# Properties predicted by machine learning for known or invented materials (not calculations)

ML-DFT (r2SCAN) run on LuCuO2 (R-3m), (10-10) surface, from the bulk band edges finished: IP = 4.96 eV
ML-hybrid DFT (HSE06) run on LiRh(CO3)2 (10-17) (R-3, No. 148), from the bulk band edges finished: IP = 7.67 eV
ML-hybrid DFT (HSE06) run on YPS4 (I41/acd), (112) surface, from the bulk band edges finished: IP = 7.02 eV
ML-DFT (r2SCAN) run on Li2CdSiO4 (112) (Pnma, No. 62), from the bulk band edges finished: IP = 6.64 eV
ML-r2SCAN+rVV10 run on chalcopyrite BeGeAs2 (101), from the bulk band edges finished: IP = 4.72 eV
ML-DFT (r2SCAN) run on ZnTaO3F (11-3) (C2/m, No. 12), from the bulk band edges finished: IP = 7.77 eV
ML-DFT (r2SCAN) run on NiF2 (100) (Fm-3m, No. 225), from the bulk band edges finished: IP = 8.23 eV
ML-hybrid DFT (HSE06) run on C16H22O2 (010) (P-1, No. 2), from the bulk band edges finished: IP = 5.50 eV
ML-hybrid DFT (HSE06) run on CsKTcF6 (110) (P-42_1c, No. 114), from the bulk band edges finished: IP = 7.03 eV
ML-hybrid DFT (HSE06) run on Ba3O2Te (013) (Pmmn, No. 59), from the bulk band edges finished: IP = 3.78 eV
ML-hybrid DFT (HSE06) run on TeWO4 (011) (P2/c, No. 13), from the bulk band edges finished: IP = 6.30 eV
ML-r2SCAN+U run on SnSO4·H2O (001) (C2/c, No. 15), from the bulk band edges finished: IP = 6.84 eV
ML-hybrid DFT (HSE06) run on ordered Cd0.2Zn0.8Te0.8S0.2 (100) (Imm2, No. 44), from the bulk band edges finished: IP = 5.68 eV
ML-r2SCAN+rVV10 run on SrB2Se4 (10-14) (R-3c, No. 167), from the bulk band edges finished: IP = 6.07 eV
ML-hybrid DFT (HSE06) run on Na2Zn2O3 (Fm-3m), (110) surface, from the bulk band edges finished: IP = 5.07 eV